{"compound": "WRhAu", "space_group": "I4mm", "method": "ML-r2SCAN meta-GGA", "second-order elastic constant C12 [GPa]": 159}
{"compound": "orthorhombic HfSbN", "space_group": "Immm", "method": "ML-r2SCAN+rVV10", "second-order elastic constant C12 [GPa]": 69}
{"compound": "cubic NaZnAs", "space_group": "F4̄3m", "method": "ML-r2SCAN meta-GGA", "second-order elastic constant C12 [GPa]": 27}
{"compound": "orthorhombic Ba₂Ca₂ZrZn₇Au₂", "space_group": "Immm", "method": "ML-r2SCAN meta-GGA", "second-order elastic constant C12 [GPa]": 37}
{"compound": "BaRhPtAu2", "space_group": "P4/nmm", "method": "ML-r2SCAN meta-GGA", "second-order elastic constant C12 [GPa]": 80}
{"compound": "orthorhombic Y₃Ir₂Ga₇", "space_group": "Cmmm", "method": "ML-r2SCAN meta-GGA", "second-order elastic constant C12 [GPa]": 66}
{"compound": "orthorhombic PPt₃Ga₂", "space_group": "Cmmm", "method": "ML-r2SCAN meta-GGA", "second-order elastic constant C12 [GPa]": 127}
{"compound": "orthorhombic Ba₁₂La₄Y₉Zr₃Pt₄", "space_group": "Pnnm", "method": "ML-r2SCAN meta-GGA", "second-order elastic constant C12 [GPa]": 13}